Machine-learning estimates, not calculations

A rhenium atom occupying a molybdenum site paired with a Sn_Mo substitution in molybdenite (MoS2) (space group P63/mmc) was studied in ML-predicted HSE06 (remark: shallow levels aren't counted), where its transition level above valence band (0/-1) equals 0.25 eV.